Surrogate-model predictions

Calculations on the Mn<sub>i</sub>–Na<sub>In</sub> center in cubic indium oxide with ML-estimated hybrid DFT (HSE06) yield a pair binding energy for neutral pair from neutral constituents (positive means attraction) of 5.14 eV.
Calculations on the Mg<sub>Hf</sub>–Ge<sub>Hf</sub> center in ordered Hf<sub>0.5</sub>Zr<sub>0.5</sub>O<sub>2</sub> (Pc) (ordered alloy structure) with ML-estimated hybrid DFT (HSE06) yield a pair binding energy for (Ge<sub>Hf</sub>-Mg<sub>Hf</sub>) (q = -2) from Ge<sub>Hf</sub> (q = 0) + Mg<sub>Hf</sub> (q = -2) (positive means attraction) of 0.26 eV.
Calculations on Y on Hf's site next to interstitial Mn in HfO2 (Pca21) with ML-predicted hybrid DFT (HSE06) (remark: shallow levels aren't counted) yield a (3-/4-) defect level above the top of the valence band of 5.84 eV.
With ML-estimated hybrid DFT (HSE06), we obtain for the Mn<sub>i</sub>–Ti<sub>Zn</sub> center in sphalerite (zinc sulfide) (remark: shallow levels aren't counted) a (3+/2+) defect level above the top of the valence band of 0.69 eV.
With ML-predicted hybrid DFT (HSE06), we obtain for the Ni<sub>i</sub>–H<sub>i</sub> center in h-boron nitride (P6<sub>3</sub>/mmc) a pair binding energy for (H<sub>i</sub>-Ni<sub>i</sub>) (q = +1) from H<sub>i</sub> (q = +1) + Ni<sub>i</sub> (q = 0) (positive means attraction) of 1.09 eV.
Calculations on the Mg<sub>Ga</sub>–Hf<sub>Ga</sub> center in hexagonal gallium nitride with ML-estimated hybrid DFT (HSE06) yield a pair binding energy for neutral pair from neutral constituents (positive means attraction) of 3.61 eV.
With ML-DFT (r2SCAN), we obtain for the Si–vacancy pair moving on the P sublattice in zinc-blende gallium phosphide (charge state +2) a migration barrier of 2.54 eV.
With ML-predicted hybrid DFT (HSE06), we obtain for Se on O's site next to interstitial Cr in β-Ga2O3 (C2/m) (remark: shallow levels aren't counted) a (6+/5+) defect level below the bottom of the conduction band of 4.14 eV.
With ML-estimated DFT (r2SCAN), we obtain for Nb diffusing interstitially in 3C-silicon carbide (charge state 0) a migration barrier of 1.8 eV.
Calculations on Ga diffusing interstitially in wurtzite beryllium oxide (charge state +3) with ML-estimated hybrid DFT (HSE06) yield a migration barrier of 1.41 eV.
With ML-predicted DFT (r2SCAN), we obtain for Ge migration by the vacancy mechanism in ZrN (Fm-3m) (rock-salt, on Zr's site, paired with a vacancy of Zr) a migration barrier of 3.13 eV.
With estimated hybrid DFT (HSE06), we obtain for the Fe<sub>i</sub>–Al<sub>Si</sub> center in α-quartz silica (P3<sub>2</sub>21) a pair binding energy for (Al<sub>Si</sub>-Fe<sub>i</sub>) (q = -1) from Al<sub>Si</sub> (q = -1) + Fe<sub>i</sub> (q = 0) (positive means attraction) of 0.21 eV.
Calculations on vanadium diffusing interstitially in wurtzite aluminum nitride (charge state 0) with estimated DFT (r2SCAN) yield a migration barrier of 1.91 eV.
Calculations on Fe diffusing interstitially in rock-salt magnesium oxide (charge state +1) with surrogate DFT (r2SCAN) yield a migration barrier of 0.29 eV.
Calculations on the K<sub>i</sub>–S<sub>C</sub> center in cubic diamond (carbon) with surrogate hybrid DFT (HSE06) yield a pair binding energy for neutral pair from neutral constituents (positive means attraction) of 2.55 eV.
Calculations on the Ni<sub>i</sub>–Sc<sub>B</sub> center in cubic boron arsenide (F-43m) with ML-estimated hybrid DFT (HSE06) yield a pair binding energy for (Sc<sub>B</sub>-Ni<sub>i</sub>) (q = +1) from Sc<sub>B</sub> (q = 0) + Ni<sub>i</sub> (q = 0) + h⁺ (positive means attraction) of 0.19 eV.
Calculations on Hf on Mo's site next to Sn on Mo's site in 2H-MoS2 (P63/mmc) with ML-predicted hybrid DFT (HSE06) yield a pair binding energy for (Hf<sub>Mo</sub>-Sn<sub>Mo</sub>) (q = -2) from Hf<sub>Mo</sub> (q = -1) + Sn<sub>Mo</sub> (q = -1) (positive means attraction) of 0 eV.
With estimated hybrid DFT (HSE06), we obtain for the Na<sub>Ti</sub>–F<sub>O</sub> center in anatase titanium dioxide (I4<sub>1</sub>/amd) (remark: shallow levels aren't counted) a (0/2-) defect level above the top of the valence band of 1.42 eV.
Calculations on the Mn<sub>Ga</sub>–Al<sub>Ga</sub> center in zinc-blende gallium arsenide (F-43m) with ML-hybrid DFT (HSE06) yield a pair binding energy for (Al<sub>Ga</sub>-Mn<sub>Ga</sub>) (q = -1) from Al<sub>Ga</sub> (q = 0) + Mn<sub>Ga</sub> (q = -1) (positive means attraction) of 0.03 eV.
With ML-estimated hybrid DFT (HSE06), we obtain for the P<sub>O</sub>–Ba<sub>Al</sub> center in sapphire (alumina) (remark: shallow levels aren't counted) a (2+/0) defect level above the top of the valence band of 2.88 eV.
With ML-predicted hybrid DFT (HSE06), we obtain for the Sr<sub>W</sub>–Re<sub>W</sub> center in tungstenite (tungsten disulfide) (P6<sub>3</sub>/mmc) a pair binding energy for (Re<sub>W</sub>-Sr<sub>W</sub>) (q = -1) from Re<sub>W</sub> (q = +1) + Sr<sub>W</sub> (q = -2) (positive means attraction) of 1.07 eV.
With ML-estimated DFT (r2SCAN), we obtain for the Zn–vacancy pair moving on the Au sublattice in fcc gold a migration barrier of 0.52 eV.
With ML-estimated hybrid DFT (HSE06), we obtain for the Sb<sub>Ge</sub>–C<sub>Ge</sub> center in germanium-I a pair binding energy for neutral pair from neutral constituents (positive means attraction) of 0.06 eV.
Calculations on W migration by the vacancy mechanism in ZnTe (F-43m) (zinc-blende, on Zn's site, paired with a vacancy of Zn, charge -3) with surrogate DFT (r2SCAN) yield a migration barrier of 1.58 eV.